{"compound": "Al3Ho2Si3", "space_group": "P63/mcm", "system": "(10-11) surface", "method": "ML-r2SCAN", "work function [eV]": 3.82}
{"compound": "Zr3Si6Ir16Ru2", "space_group": "Cmmm, #65", "system": "(311)-oriented surface", "method": "ML-r2SCAN", "work function [eV]": 4.90}
{"compound": "LiCoGe2", "space_group": "Fm-3m", "system": "(110) surface", "method": "ML-r2SCAN", "work function [eV]": 3.75}
{"compound": "Tc3Co4Sn", "space_group": "I4/mmm, #139", "system": "(101)-oriented surface", "method": "ML-r2SCAN", "work function [eV]": 4.50}
{"compound": "ZrMnCr4", "space_group": "Cmmm, #65", "system": "(131)-oriented surface", "method": "ML-r2SCAN", "work function [eV]": 4.10}
{"compound": "half-Heusler LiAlSi", "system": "(110)-oriented surface", "method": "ML-r2SCAN+rVV10", "work function [eV]": 3.83}
{"compound": "Ir2Mg3", "space_group": "I4/mmm, #139", "system": "(001)-oriented surface", "method": "ML-r2SCAN", "work function [eV]": 3.04}
{"compound": "Sc2PdFe3", "space_group": "P-6m2, #187", "system": "(10-12)-oriented surface", "method": "ML-r2SCAN", "work function [eV]": 3.48}
{"compound": "Cr3B2", "space_group": "P4/mbm, #127", "system": "(310)-oriented surface", "method": "ML-r2SCAN", "work function [eV]": 4.64}
{"compound": "HgZr4N3", "space_group": "R3m, #160", "system": "(01-12)-oriented surface", "method": "ML-r2SCAN", "work function [eV]": 3.11}
{"compound": "Nb5AgSb3", "space_group": "P63/mcm, #193", "system": "(10-12)-oriented surface", "method": "ML-r2SCAN", "work function [eV]": 4.08}
{"compound": "Co4Rh5", "space_group": "I4/mmm, #139", "system": "(001)-oriented surface", "method": "ML-r2SCAN", "work function [eV]": 4.64}
{"compound": "CuInSe2", "space_group": "Pmc21, #26", "system": "(130)-oriented surface", "method": "ML-r2SCAN", "work function [eV]": 4.94}
{"compound": "MgRhPtSn", "space_group": "I-4m2, #119", "system": "(001)-oriented surface", "method": "ML-r2SCAN", "work function [eV]": 3.97}
{"compound": "Pd5Sb", "space_group": "C2/m, #12", "system": "(110)-oriented surface", "method": "ML-r2SCAN", "work function [eV]": 4.76}
{"compound": "YReC2", "space_group": "Pnma, #62", "system": "(211)-oriented surface", "method": "ML-PBEsol", "work function [eV]": 3.74}